Surrogate-model predictions

formula; theory; remark; work of separation [J/m²]
tetragonal TaMoN(001) with a marcasite-type NiSb2(101) overlayer; ML-r2SCAN+rVV10; -; 1.42
Ni(111)/LiTaO3(10−10) stack; ML-r2SCAN+rVV10; this method failed a lab check: a work of adhesion's change between two substrates; 1.46